Surrogate-model predictions

According to surrogate HSE, a nearest-neighbor Lu_Si–O_Si pair in alpha-quartz SiO2 (remark: shallow levels aren't counted) has a (-1/0) defect level above the top of the valence band of 2.87 eV.
At the ML-predicted HSE level, a nearest-neighbor F_C–Sc_C pair in 4H-SiC (P63mc, #186) (remark: shallow levels aren't counted) shows a (-1/0) defect level above the top of the valence band of 2.9 eV.
According to estimated HSE, a nearest-neighbor S_O–V_In pair in c-In2O3 (remark: shallow levels aren't counted) has a (+2/+3) defect level above the top of the valence band of 1.68 eV.
According to ML-estimated HSE, a nearest-neighbor Al_Ca–K_Ca pair in fluorite CaF2 (remark: shallow levels aren't counted) has a (+1/+2) defect level above the top of the valence band of 0.71 eV.